Output of a DFT surrogate for known or invented materials (not first-principles results):

We ran ML-r2SCAN meta-GGA on Ba4Pt2Au (I-42d) and found that its estimated bandgap energy is 0.00 eV.
We ran ML-r2SCAN+D4 on Ta8Ga (I4/mmm) and found that its estimated bandgap energy is 0.00 eV.
When Mn5Rh4Au4Sn (Cmmm) is calculated with ML-r2SCAN meta-GGA, the estimated bandgap energy is 0.00 eV.
When NFe2Ir (P4/mmm) is calculated with ML-r2SCAN meta-GGA, the estimated bandgap energy is 0.00 eV.